Panel (b): Ba0.1Pb0.9Se, room-temperature ML-estimated fundamental band gap 0.83 eV.
Recall that the ML-estimated fundamental gap of Co1 F5 is 2.5 eV.